compound & space group & case & functional & remark & result \\
\hline
β-Ta$_{2}$N(10$\bar{1}$0) on a rhombohedral CsGeI$_{3}$(11$\bar{2}$0) substrate & - & - & ML-r2SCAN+rVV10 & this method failed a lab check & work of separation 1.39 J/m² \\
YbV5S11 & P-1 & - & ML-DFT-r2SCAN & - & formation energy -1.20 eV/atom \\
AgPbSbS3 & P21/c & at 300 K & ML-r2SCAN+rVV10 & - & isotopically pure lattice thermal conductivity 0.66 W/(m K) \\
Sc6GeSbRu8 & Immm & (114) surface & ML-DFT-r2SCAN & - & surface energy 2.09 J/m2 \\
Sc2Si2O7 & P-1 & (001) surface & ML-DFT-r2SCAN & - & ionization potential 7.51 eV \\
CuS2 on diamond(001) & - & - & ML-r2SCAN with HSE06 band edges & this method failed a lab check & electron barrier 3.81 eV \\
LiAsF$_{6}$ & R$\bar{3}$, rhombohedral & hydrogen in an interstitial position ($\mathrm{H_{i}}$) & ML-r2SCAN with HSE06 band edges & further charges may be stable & transition level above valence band (+1/0) 5.72 eV \\
SnBeCs$_{2}$Te$_{4}$ & Fddd, orthorhombic & (010) surface plane & ML-r2SCAN+rVV10 & - & ionization potential 4.39 eV \\
Au$_{28}$Co$_{8}$V$_{4}$Y$_{7}$Ca & C2/m, monoclinic & - & ML-DFT-r2SCAN & - & plasma frequency 2.35 eV \\
amorphous (HfO$_2$)$_{0.985}$(Ta$_2$O$_5$)$_{0.015}$ & - & - & ML-r2SCAN+rVV10 & a learned potential made the glass & density 9.51 g/cm³ \\
glassy As$_{0.26}$Sb$_{0.25}$S$_{0.49}$ & - & - & ML-DFT-r2SCAN & a learned potential made the glass & static dielectric constant 15.9 \\
antifluorite Mg$_{2}$C & - & carbon vacancy ($\mathrm{V_{C}}$) & ML-r2SCAN with HSE06 band edges & further charges may be stable & transition level above valence band (+1/0) 1.38 eV \\
Zr$_{2}$CrSe$_{4}$ & C2/m, monoclinic & - & ML-PBEsol, from the Fermi surface & - & mean plasma frequency 2.24 eV \\
Ag$_{2}$CeCa$_{3}$Li$_{3}$P$_{5}$ & P2$_{1}$, monoclinic & - & ML-DFT-r2SCAN & - & hole mass 0.66 m_e \\
cubic HfPdSn(110) on a tetragonal BaTiO$_{3}$(110) substrate & - & - & ML-r2SCAN+rVV10 & this method failed a lab check & work of separation 2.13 J/m² \\
B$_{35}$C$_{2}$N$_{35}$ & Pmm2, orthorhombic & - & ML-HSE06+D3 & - & formation energy -1.28 eV/atom \\
In$_{4}$CdP$_{4}$S & R3m, rhombohedral & (11$\bar{2}$0) surface plane, from the bulk band edges & ML-r2SCAN+rVV10 & - & ionization potential 5.42 eV \\
amorphous As19Se39S42 & - & - & ML-r2SCAN+rVV10 & a learned potential made the glass & density 3.39 g/cm³ \\
orthorhombic Nb$_{2}$C(100)/orthorhombic PbZrO$_{3}$(001) interface & - & - & ML-r2SCAN+rVV10 with HSE06 band edges & this method failed a lab check & electron barrier 0.48 eV \\
AlTi8Si4 & I4/m & (001) surface & ML-DFT-r2SCAN & - & surface energy 2.01 J/m2 \\
Cu(001)/PdSi(011) interface & - & - & ML-r2SCAN+rVV10 & this method failed a lab check & work of separation 2.88 J/m² \\
amorphous SiO$_{2}$/HfO$_{2}$ stack with an oxide layer whose cations are 75% cerium and 25% protactinium & - & - & ML-DFT-r2SCAN & a learned potential made the glass; this method failed a lab check; the HfO2 is largely crystalline & threshold shift -0.453 V \\
Cd$_{2}$Ba$_{2}$Sb$_{2}$O & P6$_{3}$/mmc, hexagonal & - & ML-r2SCAN+rVV10 & - & formation energy -1.32 eV/atom \\
body-centered cubic Tc & - & dilute Al dopant & ML-DFT-r2SCAN & - & heat of solution from its element -1.02 eV \\
crystalline Mo$_{3}$YN$_{4}$ gate on amorphous Al$_{2}$O$_{3}$, interfacial oxygen 4.5 nm⁻² & - & - & ML-DFT-r2SCAN & a learned potential made the glass; this method failed a lab check & effective work function 4.94 eV \\
Pd(110)–single-layer PbI$_{2}$ interface & - & - & ML-r2SCAN+rVV10 with HSE06 band edges & this method failed a lab check & electron barrier 0.88 eV \\
SrBiAlSiO6 & Cc & - & ML-r2SCAN+U & - & shear modulus 55 GPa \\
CuZn(110) on MoO3(100) (molybdite structure) & - & - & ML-r2SCAN+rVV10 & this method failed a lab check & work of separation 0.82 J/m² \\
In0.25Al0.0625Ga0.6875Sb/In0.9375Al0.0625P0.6875Sb0.3125 on GaSb(001) & - & - & ML-HSE06+SOC & this method failed a lab check & hole barrier from the first layer into the second 0.54 eV \\
In$_{0.25}$Al$_{0.3125}$Ga$_{0.4375}$N–GaN heterointerface, strained to GaN (0001) & - & - & ML-HSE06+SOC & this method failed a lab check & electron barrier from the first layer into the second 0.31 eV \\
glassy As$_{0.22}$Sb$_{0.24}$Te$_{0.23}$Se$_{0.31}$ & - & - & ML-r2SCAN+rVV10 & a learned potential made the glass & formation energy -0.03 eV/atom \\
pyrochlore La$_{2}$Zr$_{2}$O$_{7}$(110) on a monoclinic TiS$_{3}$(001) substrate & - & - & ML-r2SCAN+rVV10 & this method failed a lab check & work of separation 0.30 J/m² \\